Surrogate-model predictions

Ta2C(10-10) (P-3m1)/NbB2(0001) (P6/mmm) junction
functional: estimated r²SCAN+rVV10
ideal work of separation: 5.8 J/m²

P4mm BaTiO3(110) on P31c Si3N4(10-10)
functional: estimated r²SCAN+rVV10
ideal work of separation: 2.8 J/m²

I4/m Nb5Se4(110) on Fm-3m LaP(100)
functional: estimated r²SCAN+rVV10
remark: this method failed a lab check: work of separation
ideal work of separation: 0.9 J/m²

P63/mmc PtSn(10-10) on P213 PtAl(110)
functional: estimated r²SCAN+rVV10
ideal work of separation: 2.6 J/m²

CoAl(110) on a Si2N2O(010) substrate
functional: estimated r²SCAN+rVV10
remark: this method failed its lab check
ideal work of separation: 2.1 J/m²

Cmcm HfGe2(001) on Cmcm ZrSi2(010)
functional: estimated r²SCAN+rVV10
ideal work of separation: 2.6 J/m²

Ca3GeO(110) (Imma)/YOF(01-12) (R-3m) junction
functional: estimated r²SCAN+rVV10
ideal work of separation: 1 J/m²

BaTe3(001) (P-421m)/ZnAl2Se4(001) (I-4) junction
functional: estimated r²SCAN+rVV10
ideal work of separation: 0.4 J/m²

PtSb(10-11) (P63/mmc)/V3Sb(110) (Pm-3n) junction
functional: estimated r²SCAN+rVV10
ideal work of separation: 4.4 J/m²

Y3Al5O12(110) (Ia-3d)/LiZnN(110) (F-43m) junction
functional: estimated r²SCAN+rVV10
ideal work of separation: 2.3 J/m²

Ca(111) on a B-terminated AlB2(0001) substrate
functional: estimated r²SCAN+rVV10
remark: this method has passed no lab check, and failed one on pairs that react
ideal work of separation: 3.1 J/m²

FeNi(101) (P4/mmm)/ZnSiAs2(110) (I-42d) junction
functional: estimated r²SCAN+rVV10
remark: this method failed a lab check: work of separation
ideal work of separation: 2.2 J/m²

Ag2GeO3(001) (P212121)/Y2Ti2O7(100) (Fd-3m) junction
functional: estimated r²SCAN+rVV10
ideal work of separation: 1.4 J/m²

Hf(10-11) (P63/mmc)/Pd2Ge(10-10) (P-62m) junction
functional: estimated r²SCAN+rVV10
ideal work of separation: 4 J/m²

Fm-3m AcH2(110) on C2/m Ni3Sn4(001)
functional: estimated r²SCAN+rVV10
ideal work of separation: 1.6 J/m²

YCu5(0001) (P6/mmm)/NbAs(001) (I41md) junction
functional: estimated r²SCAN+rVV10
ideal work of separation: 3.4 J/m²

Pm-3m PbTiO3(110) on I-42d ZnGeAs2(110)
functional: estimated r²SCAN+rVV10
ideal work of separation: 1.2 J/m²

K(100) (Im-3m)/LaRh2(100) (Fd-3m) junction
functional: estimated r²SCAN+rVV10
ideal work of separation: 1.1 J/m²

Co(100) (Fm-3m)/Ta2C(01-11) (P-3m1) junction
functional: estimated r²SCAN+rVV10
ideal work of separation: 4.4 J/m²

Ti3AlC(100) (Pm-3m)/OsAl2(001) (I4/mmm) junction
functional: estimated r²SCAN+rVV10
remark: this method failed a lab check: work of separation
ideal work of separation: 3.1 J/m²

TaS2(0001) (P63/mmc)/BiVO4(110) (C2/c) junction
functional: estimated r²SCAN+rVV10
remark: this method failed a lab check: work of separation
ideal work of separation: 0.3 J/m²

LaRu2(110) (Fd-3m)/MoSi2(101) (I4/mmm) junction
functional: estimated r²SCAN+rVV10
ideal work of separation: 3.8 J/m²

Na2O(111) (Fm-3m)/CeO2(111) (Fm-3m) junction
functional: estimated r²SCAN+rVV10
ideal work of separation: 0.9 J/m²

V5Si3(110) (I4/mcm)/LaRh2(110) (Fd-3m) junction
functional: estimated r²SCAN+rVV10
ideal work of separation: 4.2 J/m²

LaPb3(100) (Pm-3m)/AlF3(01-12) (R-3c) junction
functional: estimated r²SCAN+rVV10
remark: this method failed a lab check: work of separation
ideal work of separation: 0.7 J/m²

Pm-3m PrB6(111) on Im-3m Li(100)
functional: estimated r²SCAN+rVV10
ideal work of separation: 1.6 J/m²

Pm-3m TiRe(100) on P6/mmm ThNi2(10-10)
functional: estimated r²SCAN+rVV10
ideal work of separation: 5.5 J/m²

Pd2Si(10-10) (P-62m)/NaI(110) (Fm-3m) junction
functional: estimated r²SCAN+rVV10
remark: this method failed a lab check: work of separation
ideal work of separation: 0.7 J/m²

HgIn(10-14) (R-3m)/LaMg2(110) (Fd-3m) junction
functional: estimated r²SCAN+rVV10
ideal work of separation: 2.1 J/m²

Bi(01-12) (R-3m)/Sn(100) (I41/amd) junction
functional: estimated r²SCAN+rVV10
ideal work of separation: 0.8 J/m²

Ag(110) (Fm-3m)/ZrAl3(001) (I4/mmm) junction
functional: estimated r²SCAN+rVV10
ideal work of separation: 2.4 J/m²

Cs(100) (Im-3m)/GeS(100) (Pnma) junction
functional: estimated r²SCAN+rVV10
remark: this method failed a lab check: work of separation
ideal work of separation: 0.5 J/m²